Machine-learning estimates, not calculations

surrogate r2SCAN+rVV10 run on Fm-3m PaAs(100) on C2/m Sr2Ru3O10(10-1) finished: work of separation W_sep = 4.95 J m-2
surrogate r2SCAN+rVV10 run on BaAg5(10-10)/Mg(10-11) interface finished: work of separation W_sep = 1.7 J m-2
surrogate r2SCAN+rVV10 run on InBO3(10-11)/BeF2(10-10) interface finished: work of separation W_sep = 1.49 J m-2
surrogate r2SCAN+rVV10 run on YVO4(110)/t-ZrO2(001) interface finished: work of separation W_sep = 1.33 J m-2